{"compound": "LiCuCl₃ (lithium copper chloride)", "space_group": "P2₁/c, No. 14", "method": "ML-r²SCAN+rVV10", "elastic stiffness constant C11 [GPa]": 40}
{"compound": "Ca-Ni-Sn compound CaNiSn₂", "space_group": "P2₁/m, No. 11", "method": "ML-r²SCAN", "elastic stiffness constant C11 [GPa]": 107}
{"compound": "AsPd₃Y", "space_group": "P4/mmm, No. 123", "method": "ML-r²SCAN", "elastic stiffness constant C11 [GPa]": 177}
{"compound": "FeVS₂ (iron vanadium sulfide)", "space_group": "P-4m2, No. 115", "method": "ML-r²SCAN+rVV10", "elastic stiffness constant C11 [GPa]": 137}
{"compound": "Co₅RhGe₆ (cobalt rhodium germanide)", "space_group": "Cmmm, No. 65", "method": "ML-r²SCAN", "elastic stiffness constant C11 [GPa]": 291}
{"compound": "Y-Pd-In compound Y₄PdIn₃", "space_group": "P4/mmm, No. 123", "method": "ML-r²SCAN", "elastic stiffness constant C11 [GPa]": 92}
{"compound": "Cs4Ca3SnI12", "space_group": "P-1", "method": "ML-r²SCAN+rVV10", "elastic stiffness constant C11 [GPa]": 24}
{"compound": "Ba6FeH2", "space_group": "C2/m", "method": "ML-r²SCAN+rVV10", "elastic stiffness constant C11 [GPa]": 15}
{"compound": "Sr-Zn-In-Ag compound Sr₇Zn₃In₂Ag₂", "space_group": "I2₁3, No. 199", "method": "ML-r²SCAN", "elastic stiffness constant C11 [GPa]": 43}
{"compound": "CsRb₂ThBr₈ (cesium rubidium thorium bromide)", "space_group": "P2/m, No. 10", "method": "ML-r²SCAN+rVV10", "elastic stiffness constant C11 [GPa]": 19}
{"compound": "As₂HfPdRhSr", "space_group": "Fmm2, No. 42", "method": "ML-r²SCAN", "elastic stiffness constant C11 [GPa]": 158}
{"compound": "Zn₂Mn₂S₆ (zinc manganese sulfide)", "space_group": "R-3, No. 148", "method": "ML-r²SCAN+rVV10", "elastic stiffness constant C11 [GPa]": 155}
{"compound": "Na15Pu6U4Pa5N30", "space_group": "P1", "method": "ML-r²SCAN", "elastic stiffness constant C11 [GPa]": 170}
{"compound": "rubidium nickel chloride", "space_group": "P2₁/c, No. 14", "method": "ML-r²SCAN", "elastic stiffness constant C11 [GPa]": 35}
{"compound": "Sc₂Cu₃Ni₃Te₁₆ (scandium copper nickel telluride)", "space_group": "Pmma, No. 51", "method": "ML-r²SCAN", "elastic stiffness constant C11 [GPa]": 90}
{"compound": "V3NbMn2", "space_group": "P4/mmm", "method": "ML-r²SCAN", "elastic stiffness constant C11 [GPa]": 231}
{"compound": "AlGeInS", "space_group": "Ccce, No. 68", "method": "ML-r²SCAN", "elastic stiffness constant C11 [GPa]": 106}
{"compound": "Zr-Sc-Sn-Rh compound ZrScSn₆Rh₈", "space_group": "Cmcm, No. 63", "method": "ML-r²SCAN", "elastic stiffness constant C11 [GPa]": 241}
{"compound": "Ni-Rh-Ir compound NiRh₄Ir₇", "space_group": "P-1, No. 2", "method": "ML-r²SCAN", "elastic stiffness constant C11 [GPa]": 569}
{"compound": "Ca2Pd2Au", "space_group": "Immm", "method": "ML-r²SCAN", "elastic stiffness constant C11 [GPa]": 132}
{"compound": "Fe2Ti3Ta(PO4)6", "space_group": "P1", "method": "ML-r²SCAN+U", "elastic stiffness constant C11 [GPa]": 206}
{"compound": "Te3(TaO4)4(O2)2", "space_group": "P-1", "method": "ML-r²SCAN", "elastic stiffness constant C11 [GPa]": 220}
{"compound": "Ti-Ta-Ir compound TiTa₂Ir₉", "space_group": "P4/mmm, No. 123", "method": "ML-r²SCAN", "elastic stiffness constant C11 [GPa]": 554}
{"compound": "ordered Cs₀.₅Li₀.₅F", "space_group": "C2/c, No. 15", "method": "ML-r²SCAN", "elastic stiffness constant C11 [GPa]": 47}
{"compound": "Sc2IrAgC", "space_group": "P4/mmm", "method": "ML-r²SCAN", "elastic stiffness constant C11 [GPa]": 278}
{"compound": "Cs₃CrCl₆ (cesium chromium chloride)", "space_group": "Fm-3m, No. 225", "method": "ML-r²SCAN+U", "elastic stiffness constant C11 [GPa]": 30}
{"compound": "BaC₃Cs₃O₃PuSc", "space_group": "I-4, No. 82", "method": "ML-r²SCAN+U", "elastic stiffness constant C11 [GPa]": 73}
{"compound": "Be₇CdGe₇N₁₆Si", "space_group": "P1, No. 1", "method": "ML-r²SCAN", "elastic stiffness constant C11 [GPa]": 389}
{"compound": "B₃CoCrHf₃Zn", "space_group": "Amm2, No. 38", "method": "ML-r²SCAN", "elastic stiffness constant C11 [GPa]": 358}
{"compound": "Sr-Cu-In compound Sr₅Cu₂In", "space_group": "I4/mcm, No. 140", "method": "ML-r²SCAN", "elastic stiffness constant C11 [GPa]": 40}
{"compound": "Ca2Ge5Ga", "space_group": "Cmcm", "method": "ML-r²SCAN", "elastic stiffness constant C11 [GPa]": 104}
{"compound": "ZrCuSnSb (zirconium copper tin antimonide)", "space_group": "P4/nmm, No. 129", "method": "ML-r²SCAN", "elastic stiffness constant C11 [GPa]": 176}